ML-DFT-HSE06 gives Mg on In's site in AgIn5Se8 (P-42m) (remark: further charges may be stable) an ε(0/−) − E_v of 0.2 eV.
ML-DFT-HSE06 predicts that the point defect Al_Ge in lithium metagermanate (No. 36) (remark: further charges may be stable) has an ε(0/−) − E_v of 1.6 eV.
ML-r2SCAN with HSE06 band edges predicts that the point defect Pd_Sr in SrMg3TiN4 (No. 88) (remark: further charges may be stable) has an ε(0/−) − E_v of 1.5 eV.
ML-r2SCAN with HSE06 band edges predicts that the point defect N_O in Li2Mg2(SO4)3 (No. 60) (remark: further charges may be stable) has an ε(0/−) − E_v of 3.1 eV.